At the ML-r2SCAN level, SrAg₆Al₄ (P6̄m2, #187) shows a K0 of 83 GPa. According to ML-r2SCAN, Sc3Hf5Ga8 (R-3m) has a K0 of 106 GPa.